Estimates, from a fitted model

For each compound: ML-estimated fundamental gap [eV]; ML-estimated highest Raman-active frequency [cm⁻¹]
WS1.9Se0.1: 2.03 452
K2GeTe3: 1.15 249
CoBrO: 2.49 628
Cu3C0.6N0.4: 1.29 825
Mg2BaWO6: 3.65 850
KBa0.3Sr0.7B5O9: 4.30 1516
lanthanum nickel iodide LaNiI: 0.75 215
potassium scandium lead oxide K4Sc2PbO6: 3.53 629
Zn0.25Ga0.75P0.7S0.3: 2.35 394
VGePO5: 1.71 1074
C0.8O0.2: 2.29 2058
Co0.4Ni0.6S2: 0.39 455
BaYb2Te4: 1.27 154
CuBrNdNb2O7: 2.01 888
Sb0.14Bi0.86SI (Pnma): 1.60 294
potassium lanthanum ytterbium sulfide K6LaYbS6: 2.51 307
cadmium copper cobalt oxide CdCu2Co2O6: 1.05 640
cubic sodium rubidium scandium chloride NaRb2ScCl6 (Fm-3m, No. 225): 5.45 324
Al0.64C0.13Ga0.23N: 4.94 1157
BiSnSbS4: 1.03 306
Ce3WO7: 1.96 748
AgCa3SbO6: 3.33 692
HgS0.9Se0.1: 1.17 318
LiLaSi0.98Ge0.02S4: 3.74 560